Rough figures, taken from calculations and perturbed at random

Q: What does approximate HSE06 give for a complex of silicon substituting for lanthanum and zirconium at a lanthanum site in hexagonal La2O3 (remark: the host may rearrange around Si_La–Zr_La(0); the host may rearrange around Si_La–Zr_La(-2))?
A: The 0/-2 level below the conduction band minimum is 0.87 eV.

Task: estimate the approximate HSE06 result for the Ga_Zr-Mg_Zr complex in monoclinic ZrO2 in P21/c (remark: the host may rearrange around Ga_Zr–Mg_Zr(-1)).
Answer: ε(-1/-3) measured down from the conduction band edge 2.93 eV

Task: estimate the approximate HSE06 result for an O atom occupying a C site in diamond.
Answer: transition level below conduction band (0/-1) 0.88 eV

Task: estimate the approximate HSE06 result for the C_O-Lu_Hf pair in monoclinic HfO2 in P21/c.
Answer: transition level below conduction band (+3/+2) 3.22 eV

Q: What does approximate HSE06 give for antimony replacing a silicon atom paired with an oxygen atom at an interstitial site in zinc-blende SiGe (an ordered alloy)?
A: The CBM-referenced depth of ε(+1/-1) is 0.15 eV.

Q: What does approximate HSE06 give for Si vacancy in 3C-SiC (remark: v_Si(+1) can rearrange into a lower defect; v_Si can rearrange into a lower defect)?
A: The transition level below conduction band (+1/0) is 2.13 eV.

Task: estimate the approximate HSE06 result for Fe on Ga's site in β-Ga2O3.
Answer: energy of the +1/0 transition below the conduction band bottom 4.48 eV

Q: What does approximate HSE06 give for La on Zr's site next to Sr on Hf's site in HfZrO4 in Pc (an ordered alloy)?
A: The charge transition level (0/-1) below the conduction band minimum is 4.62 eV.